| Crystal | Method | Remark | Static dielectric constant ε0 |
|---|---|---|---|
| melt-quenched amorphous Ga0.65Sr0.23La0.12Ox | ML-r²SCAN | a learned potential made the glass | 13.1 |